Output of a DFT surrogate (not simulated directly)

Hg2CrO4 [I4_1/acd, tetragonal], migration of the O interstitial, path: the easiest by ML-r2SCAN+U on a learned potential's paths → migration barrier 0.83 eV
BaTiO3 (BTO) [R3m, rhombohedral], O vacancy diffusion, ion charge: -2, path: the easiest by ML-r2SCAN on a learned potential's paths → migration barrier 0.57 eV
ScSi (scandium monosilicide) [Cmcm, orthorhombic], Si vacancy diffusion, path: the easiest by ML-r2SCAN on a learned potential's paths → migration barrier 0.72 eV
Ca2CuWO6 [P-1, triclinic], W vacancy diffusion, ion charge: 3, path: the easiest by ML-r2SCAN on a learned potential's paths → migration barrier 2.89 eV
Sr5Nb4O15 [P-3m1, trigonal], Sr vacancy diffusion, ion charge: 2, path: the easiest by ML-HSE06 on a learned potential's paths → migration barrier 0.68 eV
TiB (titanium monoboride) [P-6m2, hexagonal], migration of the B interstitial, path: the easiest by ML-r2SCAN on a learned potential's paths → migration barrier 0.97 eV
Be5SeS4 [I-4m2, tetragonal], migration of the Be interstitial, ion charge: 2, path: the easiest by ML-HSE06 on a learned potential's paths → migration barrier 0.65 eV
Mg2B3 [C2/m, monoclinic], Mg vacancy diffusion, ion charge: 2, path: the easiest by ML-r2SCAN on a learned potential's paths → migration barrier 0.80 eV